Surrogate-model predictions

crystal & space group & case & method & remark & result \\
\hline
baddeleyite-type HfO$_2$ & - & tantalum–manganese complex (Ta$_\text{Hf}$–Mn$_\text{i}$) & ML-HSE06 & shallow levels aren't counted & transition level above valence band (-1/-2) 5.32 eV \\
alpha-Al$_2$O$_3$ & R$\bar{3}$c, rhombohedral & calcium–fluorine complex (Ca$_\text{Al}$–F$_\text{O}$) & surrogate HSE06 & - & binding energy (positive if they attract) (between neutral defects) 8.02 eV \\
4H-SiC & P63mc & As on Si's site next to interstitial Si & surrogate HSE06 & - & binding energy (positive if they attract) (As_Si(+1) + Si_i(-1) → As_Si–Si_i(0)) 0.82 eV \\